# ML estimates for known or invented materials

Calculations on Pd(111) on a Ta3N5(110) substrate with ML-r²SCAN+rVV10 with HSE06 band edges yield an electron barrier of 0.81 eV.
Calculations on rhombohedral MoNiO2(01-12) surface (space group #166) with ML-r²SCAN yield a surface energy of 1.09 J/m2.